| Crystal | Symmetry | System | Functional | % of heat-carrying phonon scattering from 4ph processes |
|---|---|---|---|---|
| K2Pd3Se4 | No. 70 | temperature: 300 K | ML-r2SCAN+rVV10 | 17.7 |
| BaAgIrS3 | No. 98 | temperature: 300 K | ML-r2SCAN meta-GGA | 14.4 |
| Ca4Nb2Ni3W2O18 | No. 2 | temperature: 300 K | ML-r2SCAN+U | 6.3 |
| Rb3Gd(AsO4)2 | P21/m | at 300 K | ML-r2SCAN meta-GGA | 20.1 |
| YbIF | No. 129 | temperature: 300 K | ML-r2SCAN meta-GGA | 10.8 |
| dicalcium silicate | No. 148 | temperature: 300 K | ML-r2SCAN+U | 7.4 |
| Na3Li2Y5S10 | No. 148 | temperature: 300 K | ML-r2SCAN+rVV10 | 11.5 |
| Mg3ZnNb2O9 | No. 121 | temperature: 300 K | ML-r2SCAN meta-GGA | 6.1 |
| Ba7As4PtS15 | I4/mcm | at 300 K | ML-r2SCAN+rVV10 | 15.0 |
| Mg2AuAlSe4 | No. 121 | temperature: 300 K | ML-r2SCAN+rVV10 | 31.4 |
| AsP | No. 160 | temperature: 300 K | ML-r2SCAN+rVV10 | 11.6 |
| Mg2Ni2OF6 | Fd-3m | at 300 K | ML-r2SCAN+U | 5.37 |
| AuInTe2 | I-42m | at 300 K | ML-r2SCAN+rVV10 | 19.9 |
| PtP2Se6 | No. 146 | temperature: 300 K | ML-r2SCAN+rVV10 | 5.78 |
| CaInAlS4 | No. 63 | temperature: 300 K | ML-r2SCAN meta-GGA | 11.7 |
| InAlTiO5 | No. 1 | temperature: 300 K | ML-r2SCAN+U | 5.20 |
| YSn2BiSe4I2 | No. 2 | temperature: 300 K | ML-r2SCAN+rVV10 | 13.2 |
| MgCaSc2F10 | No. 139 | temperature: 300 K | ML-r2SCAN meta-GGA | 12.0 |
| C13H17ClN2O | No. 2 | temperature: 300 K | ML-r2SCAN meta-GGA | 19.3 |
| Gd2RuO6 | No. 14 | temperature: 300 K | ML-r2SCAN meta-GGA | 6.1 |
| Sr2Mn4Ga2O11 | No. 147 | temperature: 300 K | ML-r2SCAN+U | 12.8 |
| Sr2TeMoSe8 | No. 8 | temperature: 300 K | ML-r2SCAN+rVV10 | 14.1 |
| Ni2CoTeO6 | No. 146 | temperature: 300 K | ML-r2SCAN+U | 3.80 |
| CaMn3Ag2F18 | P-1 | at 300 K | ML-r2SCAN+U+rVV10 | 22.7 |
| Sr2CdSbP | Cmc21 | at 300 K | ML-r2SCAN+rVV10 | 7.0 |
| InSiTe | R-3m | at 300 K | ML-r2SCAN+rVV10 | 13.6 |
| BaGeSe2 | No. 26 | temperature: 300 K | ML-r2SCAN+rVV10 | 7.6 |
| FePdF6 | No. 148 | temperature: 300 K | ML-r2SCAN+U | 8.3 |
| LiMg2InSe3S | No. 121 | temperature: 300 K | ML-r2SCAN meta-GGA | 12.5 |
| SrAu2(SO4)4 | No. 12 | temperature: 300 K | ML-r2SCAN meta-GGA | 21.5 |
| FeZrPaO6 | No. 102 | temperature: 300 K | ML-r2SCAN+U | 7.8 |
| ScMg2TaN4 | No. 31 | temperature: 300 K | ML-r2SCAN meta-GGA | 2.01 |